ML estimates for known or invented materials.

[ML-r2SCAN with HSE06 band edges] magnesium scandium selenide (MgSc2Se4) [Fd-3m], Sc antisite on the Mg site (remark: further charges may be stable): transition level above valence band (+1/0) = 1.99 eV
[ML-r2SCAN+rVV10 with HSE06 band edges] Rb2AuH3 [C2/c], missing Rb atom (remark: further charges may be stable): transition level above valence band (+1/0) = 0.46 eV
[ML-DD-RSH-CAM] ordered Ga0.5Al0.5As [Pmc2_1], missing As atom (remark: further charges may be stable): transition level above valence band (+1/0) = 1.14 eV
[ML-DD-RSH-CAM] CuIn3P2Te2 [P-4m2], Sn-for-In substitution (remark: further charges may be stable): transition level above valence band (+1/0) = 0.93 eV
[ML-r2SCAN+rVV10 with HSE06 band edges] NaSmSe2 [R-3m], Mg-for-Na substitution (remark: further charges may be stable; 4f levels left out): transition level above valence band (+1/0) = 2.51 eV
[ML-HSE] strontium orthosilicate (Sr2SiO4) [P2_1/c], Fe-for-Sr substitution (remark: further charges may be stable): transition level above valence band (+1/0) = 1.76 eV
[ML-r2SCAN with HSE06 band edges] ordered ThSi0.5Ge1.5O6 [P-1], Ge antisite on the Th site (remark: further charges may be stable): transition level above valence band (+1/0) = 1.14 eV
[ML-r2SCAN with HSE06 band edges] aluminium fluoride (AlF3) [R-3c], interstitial H (remark: further charges may be stable): transition level above valence band (+1/0) = 6.89 eV
[ML-HSE] ZnSnAsP [I2_12_12_1], Gd-for-Zn substitution (remark: further charges may be stable; 4f levels left out): transition level above valence band (+1/0) = 1.14 eV
[ML-r2SCAN with HSE06 band edges] ordered K5Al0.5Ga0.5O4 [Pbca], N-for-O substitution (remark: further charges may be stable): transition level above valence band (+1/0) = 0.77 eV
[ML-r2SCAN+rVV10 with HSE06 band edges] BaHgSe2 [Pmc2_1], Ca-for-Ba substitution (remark: further charges may be stable): transition level above valence band (+1/0) = 0.03 eV
[ML-r2SCAN with HSE06 band edges] CaMg5P4 [P-3m1], O-for-P substitution (remark: further charges may be stable): transition level above valence band (+1/0) = 1.81 eV
[ML-DD-RSH-CAM] Mg2P2Se6 [R-3], As-for-Se substitution (remark: further charges may be stable): transition level above valence band (+1/0) = 0.74 eV
[ML-r2SCAN with HSE06 band edges] ScTi2VO6 [R3], F-for-O substitution (remark: further charges may be stable): transition level above valence band (+1/0) = 1.38 eV
[ML-r2SCAN+rVV10 with HSE06 band edges] Ag2ZnSiS4 [I-42m], As-for-Si substitution (remark: further charges may be stable): transition level above valence band (+1/0) = 1.23 eV